Estimated by a model fitted to DFT

Within estimated r²SCAN+rVV10, Ti3O(0001) (P-31c) on a trinickel silicide (111) (Pm-3m) substrate is found to have an interfacial work of separation of 5.3 J m⁻².
Within estimated r²SCAN+rVV10, copper dialuminide (211) (I4/mcm) on a lithium(100) (Im-3m) substrate is found to have an interfacial work of separation of 1.76 J m⁻².
LaPd3(100) (Pm-3m) on a molybdenum diselenide (0001) (P63/mmc) substrate was studied in estimated r²SCAN+rVV10 (remark: this method failed a lab check: work of separation), where its interfacial work of separation equals 1.06 J m⁻².
Within estimated r²SCAN+rVV10, Ccce AuSn4(110) on Im-3m Mo(100) is found to have an interfacial work of separation of 3.53 J m⁻².
P42/mnm MoO2(100) on P4/mbm Hf3Ge2(100) was studied in estimated r²SCAN+rVV10, where its interfacial work of separation equals 2.74 J m⁻².
BaNbO3(110) (Pm-3m) on a LuPd(100) (Pm-3m) substrate was studied in estimated r²SCAN+rVV10, where its interfacial work of separation equals 2.6 J m⁻².
ruthenium(0001) (P63/mmc) on a Ho2O2Se(0001) (P-3m1) substrate was studied in estimated r²SCAN+rVV10 (remark: this method failed a lab check: work of separation), where its interfacial work of separation equals 1.65 J m⁻².
Within estimated r²SCAN+rVV10, ZrMo2(110) (Fd-3m) on a hafnium diboride (0001) (P6/mmm) substrate is found to have an interfacial work of separation of 5.89 J m⁻².
Within estimated r²SCAN+rVV10, lanthanum oxyorthosilicate (100) (P21/c) on a gadolinium aluminate (001) (Pnma) substrate is found to have an interfacial work of separation of 1.35 J m⁻².
scandium digermanide (010) (Cmcm) on a barium iodide (001) (Pnma) substrate was studied in estimated r²SCAN+rVV10 (remark: this method failed a lab check: work of separation), where its interfacial work of separation equals 0.56 J m⁻².
lanthanum tristannide (100) (Pm-3m) on a tin(101) (I41/amd) substrate was studied in estimated r²SCAN+rVV10, where its interfacial work of separation equals 1.36 J m⁻².
Within estimated r²SCAN+rVV10, niobium-tin(100) (Pm-3n) on a TmTl(100) (Pm-3m) substrate is found to have an interfacial work of separation of 3.07 J m⁻².
titanium disilicide (111) (Fddd) on an yttrium disilicide (001) (I41/amd) substrate was studied in estimated r²SCAN+rVV10, where its interfacial work of separation equals 2.01 J m⁻².
the potassium(110)–molybdenum disilicide (101) (molybdenum disilicide type) interface was studied in estimated r²SCAN+rVV10 (remark: this method has passed no lab check, and failed one on pairs that react), where its interfacial work of separation equals 1.19 J m⁻².
Within estimated r²SCAN+rVV10, Ta2GaC(0001) (P63/mmc) on an YCuS2(100) (Pnma) substrate (remark: this method failed a lab check: work of separation) is found to have an interfacial work of separation of 2.15 J m⁻².
Within estimated r²SCAN+rVV10, aluminum(100) (Fm-3m) on a cobalt(II) fluoride (100) (P42/mnm) substrate (remark: this method failed a lab check: work of separation) is found to have an interfacial work of separation of 1.32 J m⁻².